Approximate values from a learned model for possibly hypothetical materials (not calculations):

compound	symmetry	system	method	remark	result
Al	-	Ba in dilute solid solution	ML-r2SCAN	-	solution energy E_sol (elemental solute reference) 3.2 eV
CaMnOS	Pnma	-	ML-PBE0	without LO-TO splitting	top zone-centre optical mode 598 cm-1
cubic Sr3SnO(100) grown on cubic Ge(111)	-	-	ML-r²SCAN+rVV10	this method failed a lab check	work of separation 1.8 J m-2
(Ta2O5)0.445(SiO2)0.328(La2O3)0.117(CaO)0.109 glass	-	-	ML-r²SCAN with HSE06's shift	a learned potential made the glass; this method failed a lab check	predicted Tauc band gap 4.9 eV
amorphous Si37B36Mg22Ga5 oxide	-	-	ML-r²SCAN+rVV10	a learned potential made the glass	per-atom formation energy -2.8 eV per atom
TaSeBr3	P2/c	-	ML-evGW0	-	predicted band gap 2.7 eV
cubic AlP(110) grown on cubic PbS(100)	-	-	ML-r²SCAN+rVV10	this method failed a lab check	work of separation 0.6 J m-2
Bi3ScTa12Se36	Pm	-	ML-r²SCANh	-	ΔE_f -0.9 eV per atom
(100) MnTi5N4 surface	C2/m	-	ML-r2SCAN	-	r²SCAN adsorption energy of H -0.9 eV
CrTaZr	Imma	-	ML-r2SCAN	-	plasma frequency 2.8 eV
amorphous Zr0.7Ge0.3O2 on Ge7Sn	-	-	ML-r²SCAN with hybrid band edges	a learned potential made the glass; this method failed a lab check	electron tunneling barrier 2.6 eV
(11-20) KNO3 surface	R-3c	from the bulk band edges	ML-HSE06	-	IP 7.5 eV
As18Te71Se11 glass	-	-	an ML model of a learned potential	-	mass density ρ_m 5.5 g/cm³
cotunnite-type BaH2(100) contacted by face-centered cubic Al(100)	-	-	ML-r²SCAN+rVV10 with HSE06 band edges	this method failed a lab check	barrier height Φ_Bn 1.3 eV
Sr3PAs	Pnma	-	ML-r2SCAN	-	electron effective mass m* 0.3 m₀
SrCaPd	Pnma	neutral Pd vacancy, Pd-rich	ML-r2SCAN	-	formation energy E_f 1.8 eV
monolayer GaTe on Cr(100)	-	-	ML-r²SCAN+rVV10 with HSE06 band edges	this method failed a lab check	barrier height Φ_Bn 1.0 eV
SrS	Fm-3m	sulfur vacancy migration, ion charge: -2, path: the easiest	ML-HSE06 on a learned potential's paths	-	diffusion barrier 1.9 eV
GeClF	P212121	-	ML-r²SCAN+rVV10	-	predicted band gap 4.0 eV
Pb3Bi on amorphous Al2O3	-	-	ML-r2SCAN	a learned potential made the glass; this method failed a lab check	WF_eff 4.1 eV
BeTi2Zr5O11	R3	-	ML-r²SCAN+U	-	G 73 GPa
tetragonal Rb2HgO2(110)/rhombohedral RbHoS2(10-14) heterostructure	-	-	ML-r²SCAN+rVV10 with HSE06 band edges	4f levels left out	hole barrier from Rb2HgO2 into RbHoS2 -1.3 eV
amorphous Si53Al26Ta21 oxide	-	-	an ML model of a learned potential	-	mass density ρ_m 3.4 g/cm³
CaSc2S4	Fd-3m	-	ML-HSE06	-	predicted band gap 3.0 eV